crystal & symmetry & theory & low-frequency dielectric constant \\
\hline
Li$_4$Ba$_3$As$_4$ (lithium barium arsenide) & Immm & ML-r²SCAN & 19.6 \\
Ti$_2$Sn$_{12}$GePt$_9$O$_{36}$ & Pm & ML-r2SCANh & 19.3 \\